Neural-network predictions for known or invented materials:

According to ML-r2SCAN, HfMg₈Sc₁₀In (space group I4/mmm) has a mean atomic volume of 23.1 Å3/atom.